an ML model of a dielectric-dependent hybrid with spin–orbit coupling gives NaSbO3/CaxPb1−xSnO3 (x = 0.5) on KNbO3(001) (remark: this method failed a lab check) a valence band offset of NaSbO3 with respect to Ca0.5Pb0.5SnO3 of -1.31 eV.

an ML model of a dielectric-dependent hybrid with spin–orbit coupling predicts that Ba0.5Ca0.5Zr0.5Hf0.5O3/Ca0.5Pb0.5Zr0.5Hf0.5O3 on PbZr0.25Sn0.75O3(001) (remark: this method failed a lab check) has a valence band offset of Ba0.5Ca0.5Zr0.5Hf0.5O3 with respect to Ca0.5Pb0.5Zr0.5Hf0.5O3 of -1.44 eV.

an ML model of a dielectric-dependent hybrid with spin–orbit coupling predicts that LaxY1−xScO3 (x = 0.5)/LaScO3 on SrTiO3(001) (remark: this method failed a lab check) has a valence band offset of La0.5Y0.5ScO3 with respect to LaScO3 of -0.04 eV.

an ML model of a dielectric-dependent hybrid with spin–orbit coupling gives SrGeO3/CaHfO3 on LaAl0.5Ga0.5O3(001) (remark: this method failed a lab check) a valence band offset of SrGeO3 with respect to CaHfO3 of 0.19 eV.

an ML model of a dielectric-dependent hybrid with spin–orbit coupling gives β-(InxGa1−x)2O3 (x = 0.125)/β-(AlxGa1−x)2O3 (x = 0.75) on β-Ga2O3(010) (remark: this method failed a lab check) a valence band offset of β-In0.25Ga1.75O3 with respect to β-Al1.5Ga0.5O3 of 0.09 eV.

an ML model of a dielectric-dependent hybrid with spin–orbit coupling predicts that KxAg1−xTaO3 (x = 0.5)/SrZrO3 on Ca0.5Pb0.5HfO3(001) (remark: this method failed a lab check) has a valence band offset of K0.5Ag0.5TaO3 with respect to SrZrO3 of 0.67 eV.

an ML model of a dielectric-dependent hybrid with spin–orbit coupling gives Ba0.5Pb0.5HfO3/Sr0.5Pb0.5ZrO3 on SrTiO3(001) (remark: this method failed a lab check) a valence band offset of Ba0.5Pb0.5HfO3 with respect to Sr0.5Pb0.5ZrO3 of -0.36 eV.

an ML model of a dielectric-dependent hybrid with spin–orbit coupling gives β-AlInxGa1−xO3 (x = 0.25)/β-Al0.25In0.25Ga1.5O3 on β-Al0.5In0.25Ga1.25O3(−201) (remark: this method failed a lab check) a valence band offset of β-AlIn0.25Ga0.75O3 with respect to β-Al0.25In0.25Ga1.5O3 of -0.17 eV.